Estimates for ideal, clean interfaces

Crystal	Method	Remark	Work of separation [J/m²]
V<sub>2</sub>GaC(0001) on BaSnO<sub>3</sub>(100)	ML-predicted r²SCAN+rVV10	this method failed a lab check: work of separation	3.56
Cs(110) on ZrPtGe(101)	ML-predicted r²SCAN+rVV10	-	1.04
P21/c TaON(111) on Cmcm BaZnOS(010)	ML-predicted r²SCAN+rVV10	-	1.02
P63/mmc Nb4AlC3(0001) on Fm-3m Ni(111)	ML-predicted r²SCAN+rVV10	-	5.02
PtTe<sub>2</sub>(0001) on Al<sub>4</sub>C<sub>3</sub>(0001)	ML-predicted r²SCAN+rVV10	this method failed a lab check: work of separation	0.46
AlTi<sub>4</sub>N<sub>3</sub>(0001) on Ru<sub>5</sub>Si<sub>3</sub>(100)	ML-predicted r²SCAN+rVV10	-	5.37
Hf<sub>5</sub>Si<sub>3</sub>(0001) on CaIn<sub>2</sub>P<sub>2</sub>(0001)	ML-predicted r²SCAN+rVV10	this method failed a lab check: work of separation	2.62
KBrO<sub>3</sub>(11-20) on CaMg<sub>2</sub>N<sub>2</sub>(10-11)	ML-predicted r²SCAN+rVV10	-	0.65
Au(001) in contact with HfO<sub>2</sub>(101) (tetragonal zirconia type)	ML-predicted r²SCAN+rVV10	this method failed a lab check: a work of adhesion's change between two substrates	0.82
TiGa<sub>3</sub>(001) on PtCoO<sub>2</sub>(0001)	ML-predicted r²SCAN+rVV10	-	5.78
LuPd(110) on LaTe(100)	ML-predicted r²SCAN+rVV10	-	1.17
Al(100) on ScAuSn(100)	ML-predicted r²SCAN+rVV10	this method failed a lab check: work of separation	2.12
Mo(110) in contact with Ta-terminated TaN(10−12) (tungsten carbide type)	ML-predicted r²SCAN+rVV10	this method has passed no lab check, and failed one on pairs that react	4.6
Cs2PtCl6(111) (Fm-3m) covered by Ti2AlC(0001) (P63/mmc)	ML-predicted r²SCAN+rVV10	this method failed a lab check: work of separation	1.86
Pm-3n V3Ge(100) on Pm-3m SrTl(111)	ML-predicted r²SCAN+rVV10	-	2.02
Pr(0001) on cubic LaAlO<sub>3</sub>(110)	ML-predicted r²SCAN+rVV10	this method failed a lab check: work of separation	1.47
Pd<sub>2</sub>Si(11-21) on Hf(10-11)	ML-predicted r²SCAN+rVV10	-	3.99
Bi(01-12) on Zr<sub>3</sub>O(10-11)	ML-predicted r²SCAN+rVV10	-	2.28
Pm-3n V3Sn(100) on P-31m SrSb2O6(10-12)	ML-predicted r²SCAN+rVV10	this method failed a lab check: work of separation	3.17
Ti<sub>5</sub>Te<sub>4</sub>(110) on SbI<sub>3</sub>(10-11)	ML-predicted r²SCAN+rVV10	this method failed a lab check: work of separation	0.46
P63/mcm Mn5Ge3(10-10) on Fd-3m Ge(110)	ML-predicted r²SCAN+rVV10	this method failed a lab check: work of separation	1.99
YRh<sub>2</sub>(110) on Pt(111)	ML-predicted r²SCAN+rVV10	-	4.3
TiAl(001) on MgAl<sub>2</sub>C<sub>2</sub>(0001)	ML-predicted r²SCAN+rVV10	this method failed a lab check: work of separation	2.95
P4/mmm FePt(101) on P42/mnm TiO2(101)	ML-predicted r²SCAN+rVV10	this method failed a lab check: work of separation	1.74